Surrogate-model predictions

We ran ML-estimated r2SCAN+rVV10 on Pm-3m HfRu(110) on P42/mnm TiO2(110) (remark: this method failed a lab check: work of separation) and found that its work of separation is 2.7 J/m².

When a Ga(010) coating on SrMoO4(112) is calculated with ML-estimated r2SCAN+rVV10 (remark: this method failed a lab check: a work of adhesion's change between two substrates), the work of separation is 0.66 J/m².